Properties predicted by machine learning for real and hypothetical materials

According to ML-r²SCAN+rVV10, silver(111) grown on ruthenium diantimonide (110) (remark: this method failed a lab check) has a W_sep of 1.48 J m⁻².

According to ML-r²SCAN+rVV10, the (0 1 0) RbSm₂Ag₃Se₅ surface (Cmcm, #63) (remark: 4f levels left out) has an ionisation energy of 3.02 eV.

At the ML-r²SCAN with HSE06's shift level, a-Ge₉Si₃₉Te₅₂ (at.%) (remark: a learned potential made the glass; this method failed a lab check) shows a predicted Tauc gap of 1.03 eV.

According to ML-r2SCAN, ZrW2 on GaP(110) has an interfacial energy γ of 0.08 J m⁻².

At the ML-r2SCAN level, Sr₃CaMo₄C₈ (P2/m, #10) shows a bulk elastic modulus of 117 GPa.

According to ML-r²SCAN and HSE06, Pd(SbF₄)F (P4/n, #85) has an ε∞ of 3.09.

At the ML-r2SCAN level, Ta₂VN₅ (Pm, #6) shows a bulk elastic modulus of 230 GPa.

At the ML-r2SCAN level, ZrIr₂ on top of CdZnTe₂(110) shows an interfacial energy γ of 0.93 J m⁻².

At the ML-r²SCAN+rVV10 level, PdCoO₂(011̄2) grown on ThIr₅(0001) (remark: this method failed a lab check) shows a W_sep of 3.02 J m⁻².

According to ML-r²SCAN+rVV10, a-Hf₀.₅₁Si₀.₄₉O₁.₄₅N₀.₃₆ (remark: a learned potential made the glass) has a Young's modulus of elasticity of 122 GPa.

According to ML-r2SCAN, lutetium monosilicide on top of cadmium sulfide (101̄0) has an interfacial energy γ of -1.17 J m⁻².

At the ML-r2SCAN level, Mg₃Zr₂Be₃SiSe₈O₄ (Cmcm, #63) shows a modulus of rigidity (G) of 42.6 GPa.